Values estimated by a neural network for possibly hypothetical materials (not first-principles results):

According to ML-DFT-r2SCAN, La14Na2Si7Te8 (R-3m, rhombohedral) has a rigidity modulus of 28.4 GPa.

According to ML-r2SCAN+rVV10, CaSc8As3Se4 (R-3m, rhombohedral) has a rigidity modulus of 53 GPa.

According to ML-DFT-r2SCAN, Au2Si3Bi (C2/m) has a rigidity modulus of 26.4 GPa.

According to ML-DFT-r2SCAN, Sr2SiSnO6 (I-4m2, tetragonal) has a rigidity modulus of 81 GPa.

At the ML-DFT-r2SCAN level, BaAg2SnS4 (Ama2) shows a rigidity modulus of 16.9 GPa.

According to ML-DFT-r2SCAN, Mo2Ta5Ti3 (F4132, cubic) has a rigidity modulus of 52 GPa.

At the ML-DFT-r2SCAN level, InY4Si11As12 (P-4, tetragonal) shows a rigidity modulus of 39.1 GPa.

According to ML-r2SCAN+rVV10, Zn3PbS4 (Pmn21) has a rigidity modulus of 23.2 GPa.